Surrogate-model predictions for materials that may not exist:

We ran ML-r²SCAN on GaZrO$_4$ [C2/m] and found that its highest phonon frequency is 1004 cm-1.
When Pd$_7$ZnSi$_2$ [I4/mmm] is calculated with ML-r²SCAN (remark: probably metallic, and in good metals electrons carry most of the heat), the minimum lattice thermal conductivity is 0.90 W/(m K).
We ran ML-r²SCAN on UO$_3$ (uranium trioxide) [P2$_1$/c] and found that its hole density of states mass is 3.78 m_e.
We ran ML-r²SCAN on Zr3Ta3FeZn2 [P-62m] and found that its density is 10.3 g/cm³.
We ran ML-r²SCAN on TaSb$_3$O$_8$ [Pc] and found that its distance to the next conduction band is 0.37 eV.
When Pm-3m ScF3(110) on Fm-3m CaO(100) is calculated with ML-r²SCAN+rVV10 with HSE06 band edges, the conduction offset (film less substrate) is -1.64 eV.
When TaTi$_6$Fe$_3$Rh$_2$ [P31m] is calculated with ML-r²SCAN, the mean sound speed is 3.36 km/s.
We ran ML-r²SCAN on Sn$_5$Sb$_3$Te$_2$Au$_{10}$ [P4$_2$/mnm] and found that its states at Fermi level with spin-orbit coupling is 0.418 per eV per atom.